Estimated by a model fitted to DFT

When P63/mmc Dy(0001) on I4/mcm Co2B(101) is calculated with ML-estimated r2SCAN+rVV10, the work of separation is 4 J/m².
We ran ML-estimated r2SCAN+rVV10 on hexagonal LaZn₅(0001) deposited on hexagonal TaSi₂(101̄0) and found that its work of separation is 2.85 J/m².
When hexagonal Mg(101̄0) deposited on B2 YbIn(111) is calculated with ML-estimated r2SCAN+rVV10, the work of separation is 1.7 J/m².
We ran ML-estimated r2SCAN+rVV10 on hexagonal Ti(101̄0) deposited on full-Heusler Co₂FeAl(110) and found that its work of separation is 4.64 J/m².
When α-Al(111) deposited on cubic Ca₃SnO(100) is calculated with ML-estimated r2SCAN+rVV10 (remark: this method failed a lab check: work of separation), the work of separation is 1.04 J/m².
When cubic SiC₂N₄(100) deposited on cubic YNiBi(110) is calculated with ML-estimated r2SCAN+rVV10, the work of separation is 1.11 J/m².
When P63/mmc Tm(10-11) on I4/mmm La2O2Te(103) is calculated with ML-estimated r2SCAN+rVV10 (remark: this method failed a lab check: work of separation), the work of separation is 1.71 J/m².
When I4/mmm TiAl3(101) on P-3m1 CaO2H2(0001) is calculated with ML-estimated r2SCAN+rVV10 (remark: this method failed a lab check: work of separation), the work of separation is 0.7 J/m².
When α-Ta(100) deposited on cubic ThN(110) is calculated with ML-estimated r2SCAN+rVV10, the work of separation is 2.89 J/m².
When P-6m2 ZrTe(10-11) on Fm-3m PtSn2(110) is calculated with ML-estimated r2SCAN+rVV10, the work of separation is 1.85 J/m².
We ran ML-estimated r2SCAN+rVV10 on Fm-3m MgS(100) on Pm-3m BaSnO3(100) and found that its work of separation is 0.95 J/m².
We ran ML-estimated r2SCAN+rVV10 on hexagonal CuS(0001) deposited on hexagonal LaSeF(0001) (remark: this method failed a lab check: work of separation) and found that its work of separation is 0.88 J/m².